Estimated by a model fitted to DFT

crystal	symmetry	case	method	remark	result
3C-SiC	-	Cl on C's site next to interstitial H	ML-HSE06	shallow levels aren't counted	CBM-referenced depth of ε(+2/+1) 0.52 eV
bulk hexagonal BN	-	complex of the N monovacancy and one F atom in place of a host N atom at nearest-neighbour separation	ML-HSE06	shallow levels aren't counted	position of the 0/-1 level above the VBM 4.16 eV
wurtzite GaN	P63mc	first-neighbour pair formed by Y occupying one Ga site and interstitial Cr	ML-predicted HSE06	-	binding energy (attraction positive) for Y_Ga(0) + Cr_i(+3) → Y_Ga–Cr_i(+3) 0.23 eV
quartz-type GeO2	-	W-on-Ge substitution paired with one F atom in place of a host O atom at nearest-neighbour distance	ML-predicted HSE06	-	fixed-charge binding energy (q = +1) 1.15 eV
SiO2	P3221	P in interstitial configuration with charge 0, α-quartz	ML-estimated r2SCAN	-	migration barrier 1.12 eV
wurtzite AlN	P63mc	C interstitial beside Y at an Al site	surrogate HSE06	-	binding energy (positive if they attract) (Fermi level at the conduction band's bottom) 0.82 eV
sinoite (Si2N2O)	-	complex of Be in place of one Si atom and Se substituting for N	ML-predicted HSE06	-	pair binding energy (Be_Si(-2) + Se_N(-1) → Be_Si–Se_N(-3)) -0.54 eV
cubic Y2O3	Ia-3	Zn on Y's site next to interstitial N	ML-estimated HSE06	-	binding energy (positive if they attract) (Zn_Y(-1) + N_i(+1) → Zn_Y–N_i(0)) 1.44 eV